compound; space group; system; functional; remark; result
Ag3Au7; #12; -; ML-r2SCAN meta-GGA; -; real part of the dielectric function at 633 nm -13.3
Y6Ba4O13; #21; -; ML-DD-r2SCANH with spin-orbit coupling; -; bandgap difference (lowest direct − fundamental, DD-r2SCANH) 0.007 eV
NiTiSi; #62; -; ML-r2SCAN meta-GGA; -; TD derived from the average phonon frequency 520 K
melt-quenched amorphous (MgO)0.63(SnO2)0.15(ZnO)0.14(ZrO2)0.08; -; -; ML-r2SCAN+rVV10; a learned potential made the glass; average cation CN 5.00
BiHg4Ru; #12; -; ML-r2SCAN meta-GGA; -; maximum spin moment within an atomic sphere 0.73 μ_B
Ru6Ga6AsP5; #147; -; ML-r2SCAN+rVV10; -; modulus of elasticity 218 GPa
Ga2Zn5Ag4; #10; -; ML-r2SCAN meta-GGA; -; dielectric loss factor ε″ at 633 nm wavelength 25.4
In3Bi3Sb2P8; P2/c; -; ML-r2SCAN+rVV10; -; atomisation energy per atom including spin-orbit effects 2.98 eV per atom
PuO2; #19; -; ML-r2SCAN meta-GGA; -; magnitude of the hydrostatic piezoelectric coefficient dh 0.33 pC/N
Hg6Ag2Rb6KCl21; #139; -; ML-r2SCAN+rVV10; -; density-of-states mass of conduction electrons 0.40 m_0
Sc3Gd; #221; -; ML-r2SCAN meta-GGA; -; modulus of elasticity 70 GPa
Cu8FeGa6Al4Sc; #12; -; ML-r2SCAN meta-GGA; -; real part of the dielectric function at 633 nm -4.4
ZnNiSb2O5; P-1; -; ML-r2SCAN+U; -; magnetization 0.000 T
AcCe2Rb3Te6; #148; -; ML-HSE06 hybrid DFT; -; estimated smallest valence-to-conduction band separation at the same k-point 2.97 eV
(101)-oriented Zn2Cd2Te3Se surface; #5; from the bulk band edges; ML-HSE06 hybrid DFT; -; electron affinity 4.01 eV
WSrBa3O6; #148; -; ML-r2SCAN meta-GGA; -; density-of-states mass of conduction electrons 2.8 m_0